crystal	symmetry	functional	formation energy E_f calculated with spin–orbit coupling (SOC) [eV/atom]
intermetallic Fe3Ru3Pd2	R3m, No. 160	ML-r2SCAN	0.05
SrCaGa	Pnma	ML-r2SCAN	-0.36
intermetallic Mg2ZnNi	Fm-3m, No. 225	ML-r2SCAN	-0.08
C7H5Br2NS	P21/c	ML-r2SCAN+rVV10	0.01